Neural-network predictions for materials that may not exist (not calculations):

Task: estimate the ML-r²SCAN+rVV10 result for a Ga (010) coating on ZnGa2O4 (001) (spinel structure) (remark: this method failed a lab check).
Answer: W_sep 1.11 J/m2

Q: What does ML-r²SCAN+rVV10 with HSE06 band edges give for ZrTe2/1L PtTe2 (remark: this method failed a lab check)?
A: The n-type Schottky barrier is 0.88 eV.

Task: estimate the ML-r²SCAN+rVV10 result for AgCa2InS4 in Cm, #8.
Answer: direction-averaged phonon thermal conductivity of the isotopically pure crystal at room temperature from the Boltzmann transport equation with r2SCAN 1.13 W/(m K)

Q: What does ML-r2SCAN give for GdYO3 in Pnma, #62?
A: The modulus of rigidity (G) is 65 GPa.

Q: What does ML-r²SCAN+rVV10 with HSE06 band edges give for P-3m1 MgAl2C2(0001) on Imma BaPbO3(001)?
A: The valence band step from BaPbO3 to MgAl2C2 is 1.01 eV.

Task: estimate the ML-r²SCAN+rVV10 result for tantalum silicon aluminum oxide glass (Ta0.58Si0.24Al0.18O2.2) (remark: a learned potential made the glass).
Answer: E_form -3.02 eV/atom

Q: What does ML-r²SCAN+rVV10 give for Fm-3m NdS(100) on P42/mnm MoO2(101) (remark: this method failed a lab check)?
A: The W_sep is 1.91 J/m2.

Q: What does ML-r²SCAN+rVV10 give for an Ag (001) coating on ReB2 (11−20) (rhenium diboride structure) (remark: this method failed a lab check)?
A: The W_sep is 2.79 J/m2.

Task: estimate the ML-r2SCAN result for the Tl3Fe/a-ZrO2 interface (remark: a learned potential made the glass).
Answer: work of separation with slabs frozen at the interface geometry 0.32 J/m2

Q: What does ML-HSE06 give for Sr3Cu2Al2O5S2 in I4/mmm, #139?
A: The predicted bandgap is 2.96 eV.

Task: estimate the ML-r2SCAN result for a neutral Ca vacancy in Ca6Sb2In9 in Fmm2 (Ca-rich).
Answer: E_f 1.99 eV

Task: estimate the ML-r²SCAN+rVV10 result for 2L-ZnPSe3 (remark: this method failed a lab check).
Answer: work of separation W_sep 0.260 J/m2

Q: What does ML-r2SCAN give for Nd4Y2Sn6O21 in Fd-3m, #227?
A: The clamped-ion permittivity ε_∞ computed with the r2SCAN functional is 4.10.

Task: estimate the ML-r²SCAN+U+rVV10 result for CrCoBi2S3O3 in R3.
Answer: mean linear CTE at room temperature 9.6 ppm/K

Task: estimate the ML-HSE06 result for a (110)-oriented surface of Zn2O(SO4) in C2/m, #12 (from the bulk band edges).
Answer: E_vac − E_VBM 8.70 eV

Q: What does ML-r²SCAN+rVV10 with HSE06 band edges give for a Pb self-interstitial (Pb_i) in Pb2ThS4 in P21/m, #11 (in the growth that favours it most) (remark: further charges may be stable)?
A: The formation energy for E_F in the middle of the band gap is 1.03 eV.

Q: What does ML-r2SCAN give for the (101) surface of Rb3CaHP2O8 in P-1?
A: The surface energy γ is 0.43 J/m2.

Task: estimate the ML-r2SCAN result for Ba4Ta4NbSb3O24 in P21, #4.
Answer: high-frequency dielectric constant 4.06

Q: What does ML-HSE06 give for amorphous Ge29Sb11Se60 (remark: a learned potential made the glass)?
A: The predicted electronic band gap ignoring tail states is 2.07 eV.

Q: What does ML-r²SCAN+rVV10 give for Co(0001) on Mo2N(101) (anti-anatase structure) (remark: this method failed a lab check)?
A: The W_sep is 3.68 J/m2.

Q: What does ML-HSE06 give for I on O's site in Na4GeO4 in P-1 (remark: further charges may be stable)?
A: The (0/-) level relative to the valence band maximum is 3.84 eV.

Task: estimate the ML-HSE06 with spin–orbit coupling result for the junction between GaAs and Al0.125Ga0.875As0.9375Sb0.0625, coherently strained to (110)-oriented GaAs (remark: this method failed a lab check).
Answer: conduction band step from GaAs to Al0.125Ga0.875As0.9375Sb0.0625 0.07 eV

Q: What does ML-r2SCAN give for Si (111) contacted by Ti3AlC2, with segregated Er?
A: The interface energy per unit area is -1.10 J/m2.

Task: estimate the ML-r²SCAN+rVV10 with HSE06 band edges result for a Cu3Au (111) coating on Sr-terminated SrHfO3 (101) (orthorhombic perovskite structure).
Answer: n-type Schottky barrier 2.76 eV

Q: What does ML-r2SCAN give for Ba3La2PrN4(01-12) in R-3m, #166?
A: The surface energy γ is 0.39 J/m2.

Q: What does ML-r²SCAN+rVV10 give for orthorhombic FeSe2 (001)/monoclinic BiVO4 (010) (remark: this method failed a lab check)?
A: The W_sep is 0.89 J/m2.

Q: What does ML-r²SCAN+rVV10 give for tetragonal Nb5Te4 (100)/cubic LaN (100) (remark: this method failed a lab check)?
A: The W_sep is 0.45 J/m2.

Q: What does ML-r2SCAN give for Mg4Co2TiO8 in C2/m, #12?
A: The conduction-band effective mass is 4.2 m_0.

Task: estimate the ML-r2SCAN result for the CaCo/a-HfO2 interface (remark: a learned potential made the glass).
Answer: work of separation with slabs frozen at the interface geometry 2.56 J/m2

Task: estimate the ML-r2SCAN result for a-SiO2/a-HfO2 (oxide layer: 75% Ga + 25% In) (remark: a learned potential made the glass; this method failed a lab check; the HfO2 is largely crystalline).
Answer: ΔVt 0.047 V

Task: estimate the ML-HSE06 with spin–orbit coupling result for the junction between Zn0.75Cd0.25Se0.4375Te0.5625 and AlAs1−xSbx (x = 0.3125), coherently strained to (001)-oriented InP (remark: this method failed a lab check).
Answer: conduction band step from Zn0.75Cd0.25Se0.4375Te0.5625 to AlAs0.6875Sb0.3125 0.15 eV

Q: What does ML-r²SCAN+rVV10 give for Ge-Se-Te glass (30 at.% Se and 9 at.% Te, balance Ge) (remark: a learned potential made the glass)?
A: The Young's modulus of elasticity is 41.1 GPa.